Machine-learning estimates, not calculations

baddeleyite-type HfO2, extra H atom between lattice sites directly beside a single Cr interstitial / surrogate HSE06 (remark: shallow levels aren't counted) / +5/+4 level relative to the VBM: 0.9 eV